{"formula": "calcium phosphide (Ca3P14)", "sg": "P21/c, #14", "case": "(10-2) face, from the bulk band edges", "xc": "ML-r²SCAN", "ionization potential (IP) [eV]": 5.01}
{"formula": "strontium calcium zirconium oxide (SrCaZr2O6)", "sg": "Cm, #8", "case": "(10-1) face, from the bulk band edges", "xc": "ML-r²SCAN", "ionization potential (IP) [eV]": 5.72}